K2TlVTe4 [I-42m], (103) surface, from the bulk band edges by ML-r2SCAN+rVV10 => ionization energy 4.5 eV
tetragonal CuGa2AsTe2(101) surface [I-4m2], from the bulk band edges by ML-HSE06 hybrid DFT => ionization energy 5.1 eV
tetragonal Sr2BeSb2(100) surface [I-42d], from the bulk band edges by ML-r2SCAN+rVV10 => ionization energy 3.6 eV
triclinic Y4Zr3O12(112) surface [P-1], from the bulk band edges by ML-r2SCAN meta-GGA => ionization energy 6.6 eV
monoclinic PbSnSe2(011) surface [P2_1/c], from the bulk band edges by ML-r2SCAN meta-GGA => ionization energy 4.8 eV
orthorhombic BaPbTi2O6(131) surface [Cmcm], from the bulk band edges by ML-r2SCAN meta-GGA => ionization energy 5.9 eV
trigonal Rb2Se3UTe6(10-10) surface [P-3], from the bulk band edges by ML-r2SCAN meta-GGA => ionization energy 4.5 eV
monoclinic CrGaO3(110) surface [P2_1/m], from the bulk band edges by ML-HSE06 hybrid DFT => ionization energy 7.1 eV
orthorhombic Rb2CrO4 (rubidium chromate) [Pnma], (101) face, from the bulk band edges by ML-HSE06 hybrid DFT => ionization energy 7.1 eV
hexagonal BaS (barium sulfide) [P6_3/mmc], (11-24) face, from the bulk band edges by ML-r2SCAN meta-GGA => ionization energy 4.3 eV
tetragonal Bi2CaO6(201) surface [P4_2/mnm], from the bulk band edges by ML-HSE06 hybrid DFT => ionization energy 7.5 eV
monoclinic FeVO2(OH)2(110) surface [P2_1/m], from the bulk band edges by ML-r2SCAN+U => ionization energy 4.6 eV
monoclinic Rb3Sr2NpSe6(11-1) surface [C2/m], from the bulk band edges by ML-r2SCAN+rVV10 => ionization energy 4.1 eV
tetragonal AgHg2GaS4(001) surface [I-42m], from the bulk band edges by ML-r2SCAN meta-GGA => ionization energy 5.6 eV
monoclinic CaGeO3 (calcium metagermanate) [C2/c], (110) face, from the bulk band edges by ML-HSE06 hybrid DFT => ionization energy 7.9 eV
orthorhombic BaLu2O4(001) surface [Cmcm], from the bulk band edges by ML-r2SCAN meta-GGA => ionization energy 4.5 eV
rhombohedral MnSiB(0001) surface [R-3m], from the bulk band edges by ML-r2SCAN meta-GGA => ionization energy 4.8 eV
tetragonal Cs2MnF4 (cesium tetrafluoromanganate(II)) [I4/mmm], (001) face, from the bulk band edges by ML-r2SCAN+U => ionization energy 3.8 eV
tetragonal LiBaAgSiTe4(110) surface [I-4], from the bulk band edges by ML-r2SCAN meta-GGA => ionization energy 4.4 eV
tetragonal Nd10S19(001) surface [P4_2/n], from the bulk band edges by ML-HSE06 hybrid DFT (remark: 4f levels left out) => ionization energy 6.0 eV
cubic Zn4B6O12Se(100) surface [I-43m], from the bulk band edges by ML-HSE06 hybrid DFT => ionization energy 8.7 eV
trigonal Fr2MoF6(01-11) surface [P-3m1], from the bulk band edges by ML-r2SCAN meta-GGA => ionization energy 5.1 eV
rhombohedral NaTmS2(10-11) surface [R-3m], from the bulk band edges by ML-r2SCAN meta-GGA (remark: 4f levels left out) => ionization energy 5.4 eV
KInNb2B4O12 [Pc], (210) surface, from the bulk band edges by ML-r2SCAN meta-GGA => ionization energy 6.5 eV
monoclinic Ba2HfZrNb6O21(20-1) surface [C2/m], from the bulk band edges by ML-HSE06 hybrid DFT => ionization energy 8.2 eV
tetragonal BaCu2S2(001) surface [I4_1/amd], from the bulk band edges by ML-r2SCAN meta-GGA => ionization energy 4.2 eV
cubic NaMnF3 (sodium manganese trifluoride) [Pm-3m], (210) face, from the bulk band edges by ML-HSE06 hybrid DFT => ionization energy 5.8 eV
Mg2SbN3 [Cmc21], (110) surface, from the bulk band edges by ML-r2SCAN meta-GGA => ionization energy 5.6 eV
tetragonal In4GeSb2Te(001) surface [I-42m], from the bulk band edges by ML-HSE06 hybrid DFT => ionization energy 4.7 eV
GeS [Pnma], (100) surface, from the bulk band edges by ML-r2SCAN+rVV10 => ionization energy 5.0 eV
Ag2S3 [Pnma], (101) surface, from the bulk band edges by ML-HSE06 hybrid DFT => ionization energy 5.3 eV
tetragonal CoFeAlS4(112) surface [P4_122], from the bulk band edges by ML-HSE06 hybrid DFT => ionization energy 6.6 eV